ML-r2SCAN+U gives Cr4WO12 in C2/m a separation of the two highest valence bands in the VBM spin channel of 0.020 eV.
ML-PBEsol predicts that hexagonal MgW3 in P63/mmc has a magnetic moment of 0.000 μB/atom.
ML-r2SCAN gives NaSr2LaS4 in P2/m a hole density-of-states effective mass of 2.15 m₀.
ML-r2SCAN gives tetragonal Sr2RhIr3Ge4 in P-4m2 an energy change from FM to the most stable non-FM ordering of 0 meV per magnetic atom.
ML-r2SCAN+rVV10 gives orthorhombic Zr3Sc10Se4S12 in Cmmm a highest plasma frequency ωp in any direction of 4.07 eV.
ML-r2SCAN+rVV10 and r2SCAN predicts that CaHgSe2 in R3m has a highest electromechanical coupling k² in the thickness-shear mode of 11.3 %.
ML-r2SCAN predicts that trigonal MgGa2Ge2 in P-3m1 has a ρ of 5.14 g/cm^3.
ML-r2SCAN predicts that α-MoB (remark: probably metallic, and in good metals electrons carry most of the heat) has a minimum phonon thermal conductivity of 2.19 W/m·K.
ML-r2SCAN+rVV10 shifted to the HSE06 gap predicts that monoclinic HgGa3Cl8 in C2 has an optical birefringence at 589 nm of 0.082.
ML-r2SCAN+U+rVV10 predicts that trigonal DyNpBr6 in P-31m has a hole effective mass in the ab plane of 24.4 m₀.
ML-r2SCAN+rVV10 predicts that rhombohedral SiS2F12 in R-3 has a ρ of 2.70 g/cm^3.
ML-r2SCAN+U predicts that MgNi2BiO6 in P1 has an elastic stiffness C66 of 76.7 GPa.